ML estimates for known or invented materials (not calculations)

Compound; Method; Result
interface of Ge with GaAs1−xSbx (x = 0.25), (001) orientation, at the in-plane lattice constant of Si0.25Ge0.75; ML-HSE06 with spin–orbit coupling; predicted band gap E_g of GaAs0.75Sb0.25 0.9 eV
interface of AlxGa1−xSb (x = 0.375) with In0.375Al0.5Ga0.125As0.9375P0.0625, (001) orientation, at the in-plane lattice constant of In0.0125Al0.9875As; ML-HSE06 with spin–orbit coupling; predicted band gap E_g of In0.375Al0.5Ga0.125As0.9375P0.0625 1.6 eV
interface of ZnSe with AlAs0.8125P0.125Sb0.0625, (001) orientation, at the in-plane lattice constant of GaAs; ML-HSE06 with spin–orbit coupling; predicted band gap E_g of AlAs0.8125P0.125Sb0.0625 1.8 eV
interface of Cd0.0625Mg0.9375Se0.75Te0.25 with AlAs1−xSbx (x = 0.75), (001) orientation, at the in-plane lattice constant of GaSb; ML-HSE06 with spin–orbit coupling; predicted band gap E_g of AlAs0.25Sb0.75 1.4 eV